Crystal  Symmetry  Method  Distance to the next conduction band of its spin [eV]
CuAgF6  P-31c  ML-r2SCAN  0.0
triclinic V16Zn15SbO48  P1, #1  ML-r2SCAN+U  0.0
triclinic CuH29C22N7O17  P-1, #2  ML-r2SCAN+rVV10  0.6
K2MnHf2Te6  Cm  ML-r2SCAN+rVV10  0.1
tetragonal FeMnTiO4  P4_2/nmc, #137  ML-r2SCAN+U  0.0
trigonal Al5MnLa3O14  P321, #150  ML-r2SCAN+U  0.0
Li2KEuCl6  Fm-3m  ML-r2SCAN+rVV10  4.2
Sr2NpO3S  Immm  ML-r2SCAN  0.1
rhombohedral VAl2TiO6  R3, #146  ML-r2SCAN+U  0.0
hexagonal Fe12ScO19  P6_3/mmc, #194  ML-r2SCAN+U  0.0
monoclinic CeAg2K2Se4  C2/m, #12  ML-r2SCAN+rVV10  0.0
BaNiAs2O7  P21/c  ML-r2SCAN+U  0.3
triclinic Ta2Cu2O7  P-1, #2  ML-r2SCAN+U  0.0
triclinic Pu2Ba3O5Se2  P1, #1  ML-r2SCAN  0.0
Sr4MoTaO8  Cmmm  ML-r2SCAN+U  0.3
C4H4CuN4O6  Pmna  ML-r2SCAN+rVV10  0.0